Estimates for ideal, clean interfaces

1. F-43m SiGe(110) on R3c ZnSnO3(11-20): estimated r2SCAN+rVV10 interfacial work of separation 1.97 J m⁻²